Estimates, from a fitted model

For each compound: ML-estimated shear modulus [gigapascals]; ML-estimated thermal conductivity [W/(m K)]
Ga₂SrCe₂O₇: 67 2.37
Ni₃CuPr: 49.2 27.7
Be2SnO4: 103 13.9
CaGe₄Au₂: 21.8 10.8
GaCu₂Mn: 42.7 47.5
Y6Mg(SnSe7)2: 25.2 0.78
NaBaF3: 30.8 2.69
cubic Mn₀.₆Sc₀.₄ (Im3̄m): 47.7 9.1
Mn₀.₅₆₂₄Al₀.₁₄₀₆Fe₀.₂₄₇Ni₀.₀₅: 71 7.1
Ti₂TeSe: 51 2.98
InAl2Se4: 16.8 1.04
Ni₂CrMgSb₂: 52 7.3
NaSc₀.₉₆Co₀.₀₄F₄: 30.3 3.34
Ba₀.₉₇K₀.₀₃Fe₂As₂: 38.1 2.48
BaAl4O7: 53 3.57
As2Sr3O8: 41.0 2.49